Surrogate-model predictions

m-HfO2, copper interstitial beside interstitial cobalt by ML-estimated HSE06 => binding energy evaluated at the host's own trapped hole's level -1.49 eV